Surrogate-model predictions

ML-estimated HSE06 gives Cl on C's site next to Hf on Si's site in 4H-SiC in P63mc (remark: shallow levels aren't counted) a (2+/1+) CTL below the CBM of 1.03 eV.

surrogate r²SCAN gives Sn migration by the vacancy mechanism in GaSb in F-43m (zinc-blende, on Ga's site, paired with a vacancy of Ga, charge 0) a migration barrier of 1.65 eV.

ML-estimated r²SCAN predicts that Br_{i} migration in lanthanum oxide La2O3 in P-3m1, #164 (hexagonal, 1+ charge state) has a migration barrier of 0.96 eV.

estimated HSE06 predicts that N on Si's site next to interstitial Na in diamond cubic Si in Fd-3m has a binding energy for neutral pair from neutral constituents (energy cost of separating the pair) of 1.38 eV.

ML-HSE06 gives the B-Co pair (B_{Ge}–Co_{i}) in diamond-cubic Ge in Fd-3m, #227 a binding energy for (B_{Ge}-Co_{i}) (q = 0) formed from B_{Ge} (q = -1) + Co_{i} (q = +1) (energy cost of separating the pair) of 0.39 eV.

ML-predicted HSE06 predicts that the Nb-N pair (Nb_{In}–N_{i}) in indium gallium zinc oxide InGaZnO4 in P2/m, #10 (atomically ordered alloy) has a binding energy for neutral pair from neutral constituents (energy cost of separating the pair) of 2.14 eV.

estimated HSE06 predicts that the Si-vacancy pair (SiSe–VZn) in zinc-blende ZnSe has a binding energy for (Si_{Se}-V_{Zn}) (q = +2) formed from Si_{Se} (q = +2) + V_{Zn} (q = 0) (energy cost of separating the pair) of 2.9 eV.

ML-predicted r²SCAN predicts that vacancy-assisted diffusion of substitutional F on As sites in aluminum arsenide AlAs in F-43m, #216 (zinc-blende, 3+ charge state) has a migration barrier of 2.34 eV.

surrogate r²SCAN predicts that Co_{i} migration in gallium phosphide GaP in F-43m, #216 (zinc-blende, neutral charge state) has a migration barrier of 0.46 eV.

ML-predicted HSE06 gives the Sc-Se pair (ScGa–SeO) in monoclinic Ga2O3 (remark: shallow levels aren't counted) a (4+/2+) CTL above the VBM of 0.73 eV.

ML-r²SCAN predicts that Pd_{i} migration in indium phosphide InP in F-43m, #216 (zinc-blende, 1+ charge state) has a migration barrier of 0.49 eV.

ML-predicted HSE06 gives the As-Te pair (AsC–TeC) in cubic diamond (C) a binding energy for (As_{C}-Te_{C}) (q = +1) formed from As_{C} (q = +1) + Te_{C} (q = 0) (energy cost of separating the pair) of -0.43 eV.